# Approximate values from a learned model for materials that may not exist

formula, space group, functional, valence spin splitting coefficient α [eV Å]
NiRbS3, Pnma, ML-r2SCAN+SOC, 0.0000
Zn3Be2Mg3Ge2N8, P1, ML-r2SCAN+SOC, 0.0611
Rb8As2S, Immm, ML-r2SCAN+SOC, 0.0000
CsRh5S8, C2/m, ML-r2SCAN+SOC, 0.0000
YSrLiS3, Pmn21, ML-r2SCAN+SOC, 0.0665
Nb3TaSr8N12, Cmce, ML-r2SCAN+SOC, 0.0000
Cs2MgHF3, Immm, ML-r2SCAN+SOC, 0.0000
K3RbBa8As4O4, P-1, ML-r2SCAN+SOC, 0.0000
SrLiClBr2, P21/m, ML-r2SCAN+SOC, 0.0000
C10H17N3HgS2, P1, ML-r2SCAN+SOC, 0.1233
Ca4Mg9Be3Se16, Fd-3m, ML-r2SCAN+SOC, 0.0000
PtTe15O48, R-3, ML-r2SCAN+SOC, 0.0000
Hf3Ba2S8, C2/m, ML-r2SCAN+SOC, 0.0000
ZnBa2Cl6, P21/c, ML-r2SCAN+SOC, 0.0000
Nb2Ti2S9I4O, C2/c, ML-r2SCAN+SOC, 0.0000
HgCs3Cl5, I4/mcm, ML-r2SCAN+SOC, 0.0000
SnAs4Se7, P-3m1, ML-r2SCAN+SOC, 0.0000
K4HCl3, Cmmm, ML-r2SCAN+SOC, 0.0000
LaRaLiTeO6, F-43m, ML-r2SCAN+SOC, 0.0136
ScLi2NaBr6, C2, ML-r2SCAN+SOC, 0.0665
BiAgTe2, Pna21, ML-r2SCAN+SOC, 0.6743
Cs3GdAs2O8, P-3m1, ML-r2SCAN+SOC, 0.0000
Cu9H7C15NCl4, P-1, ML-r2SCAN+SOC, 0.0000
MgBi2Se4, C2/m, ML-r2SCAN+SOC, 0.0000
C10H6N2O4S, P-1, ML-r2SCAN+SOC, 0.0000
K4FrCs3Cl8, R-3m, ML-r2SCAN+SOC, 0.0000
NbAsO5, C2/c, ML-r2SCAN+SOC, 0.0000
SnCaO3, P4/mbm, ML-r2SCAN+SOC, 0.0000
FrTaP2O8, C2/m, ML-r2SCAN+SOC, 0.0000
SbAsCl6O2, P-1, ML-r2SCAN+SOC, 0.0000
Sb(SeH)Se, Pnma, ML-r2SCAN+SOC, 0.0000
KBi(NO3)F3, Pbca, ML-r2SCAN+SOC, 0.0000